Within ML-r²SCAN, TcRuCo [I4mm] is found to have an ε″ (interband, 5 eV) of 8.9.

Sr6GeZn5 [Immm] was studied in ML-r²SCAN, where its ε″ (interband, 5 eV) equals 3.72.

MgNi4CuAl2 [R-3m] was studied in ML-r²SCAN, where its ε″ (interband, 5 eV) equals 7.11.

Within ML-r²SCAN, Ag2La2W [P4/mmm] is found to have an ε″ (interband, 5 eV) of 6.20.

Within ML-r²SCAN, Cu5ZnBa4 [P4/mmm] is found to have an ε″ (interband, 5 eV) of 3.47.

LaW2C2 [P1] was studied in ML-r²SCAN, where its ε″ (interband, 5 eV) equals 9.9.

Within ML-r²SCAN, Rh5ZnSb [P4/mmm] is found to have an ε″ (interband, 5 eV) of 5.84.

Within ML-r²SCAN, Ba2TiCu2Ge4Pd4 [Amm2] is found to have an ε″ (interband, 5 eV) of 6.69.

Within ML-r²SCAN, Hf3ZrTi5Nb15Al16 [P4/mmm] is found to have an ε″ (interband, 5 eV) of 8.8.

Within ML-r²SCAN, Sr3ScZn8 [R3m] is found to have an ε″ (interband, 5 eV) of 5.29.

Within ML-r²SCAN, ZrFeRh4Mg2 [Fm-3m] is found to have an ε″ (interband, 5 eV) of 8.34.

Sr3YMg4 [P4/mmm] was studied in ML-r²SCAN, where its ε″ (interband, 5 eV) equals 2.34.

Within ML-r²SCAN, YCr4Cu5Sn2Pd24 [C2/c] is found to have an ε″ (interband, 5 eV) of 6.22.

Eu3GaN [Pm-3m] was studied in ML-r2SCAN+rVV10, where its ε″ (interband, 5 eV) equals 5.53.

Ca4PtBi [C2/c] was studied in ML-r²SCAN, where its ε″ (interband, 5 eV) equals 5.28.

Within ML-r²SCAN, Ba2Sr6CaGe4Ir2 [Fm-3m] is found to have an ε″ (interband, 5 eV) of 5.00.

Within ML-r²SCAN, Zr5Cu4Zn [P4/mmm] is found to have an ε″ (interband, 5 eV) of 8.9.

Ti4Mn6Ga3Ge2Sb3 [C2/m] was studied in ML-r²SCAN, where its ε″ (interband, 5 eV) equals 10.4.

Within ML-r²SCAN, Ta4W2C5 [C2/m] is found to have an ε″ (interband, 5 eV) of 10.8.

Within ML-r²SCAN, Ni2NbAl [Fm-3m] is found to have an ε″ (interband, 5 eV) of 9.9.

Within ML-r²SCAN, Y6Ir5Cu [Immm] is found to have an ε″ (interband, 5 eV) of 11.1.

Y6Sc5Al [Cmmm] was studied in ML-r²SCAN, where its ε″ (interband, 5 eV) equals 4.41.

Ni2AuAl9 [P4/mmm] was studied in ML-r²SCAN, where its ε″ (interband, 5 eV) equals 6.13.

Sc4AsTe3 [P-1] was studied in ML-r2SCAN+rVV10, where its ε″ (interband, 5 eV) equals 9.1.

SrMg4Rh2 [P42/mnm] was studied in ML-r²SCAN, where its ε″ (interband, 5 eV) equals 2.51.

Ti2V3Si4 [P21/c] was studied in ML-r²SCAN, where its ε″ (interband, 5 eV) equals 11.1.

Within ML-r²SCAN, NbCo4Bi3 [R-3m] is found to have an ε″ (interband, 5 eV) of 9.6.

Within ML-r2SCAN+rVV10, GaSnTe4 [I-4] is found to have an ε″ (interband, 5 eV) of 8.44.

SrGe2Pd3 [R-3m] was studied in ML-r²SCAN, where its ε″ (interband, 5 eV) equals 5.95.

Y5PtTe4 [I4/mmm] was studied in ML-r2SCAN+rVV10, where its ε″ (interband, 5 eV) equals 9.7.

Within ML-r²SCAN, Sr4Zr2Nb4SnIr3Pt [P3m1] is found to have an ε″ (interband, 5 eV) of 9.0.

Within ML-r²SCAN, LaMgTl [P-62m] is found to have an ε″ (interband, 5 eV) of 6.24.